1. F<sub>6</sub>MgSn in C2/m, interstitial F, under the most favorable growth conditions for the defect: ML-r²SCAN with HSE06 band edges (remark: further charges may be stable) formation energy at the VBM for charge state -1 5.48 eV
2. Bi<sub>4</sub>InRb<sub>2</sub> in I4/mmm: ML-r²SCAN+rVV10 real part of the relative permittivity at 633 nm -8.1
3. GeNiO<sub>3</sub> in R-3: ML-r²SCAN+U vibrational free energy at 100 K 74.6 meV per atom
4. GeSr<sub>2</sub>Te<sub>4</sub> in Pnma: ML-r²SCAN+rVV10 shifted to the HSE06 gap optical anisotropy Δn (589 nm) 0.246
5. BiGa<sub>3</sub>La in P6<sub>3</sub>/mcm: ML-r²SCAN Drude plasma energy (maximum over directions) 4.96 eV
6. AgF<sub>5</sub>Se in Cc: ML-r²SCAN + spin-orbit coupling bandgap (r2SCAN, SOC included) 3.93 eV
7. PtCoO<sub>2</sub>(01−12)–Sc(0001) interface: ML-r²SCAN+rVV10 (remark: this method failed a lab check) Young contact angle θ<sub>Y</sub> 0 degrees
8. B<sub>2</sub>CrO<sub>18</sub>Y<sub>9</sub> in P1: ML-r²SCAN+U and HSE06 maximum longitudinal piezoelectric strain coefficient 4.3 pC/N